crystal, symmetry, functional, remark, result
LiZnAs, P4/nmm, ML-r2SCAN, -, hole mass 0.4 m_e
Sr₂₆.₅Si₁₁.₈Y₉O₃₁.₁N₂₁.₆ glass, -, ML-r2SCAN, a learned potential made the glass, static dielectric constant 15
Ti₃Fe₂Tl, P4/mmm, ML-r2SCAN, -, plasma frequency 3.6 eV
DyMnFe2C3O12, Cc, ML-r²SCAN+U, -, energy of formation -2.0 eV/atom